Machine-learning estimates, not calculations

I4/mmm Sr2TiO4(110) on F-43m LiZnP(110) | ML-predicted r2SCAN+rVV10 | work of separation: 0.76 J/m²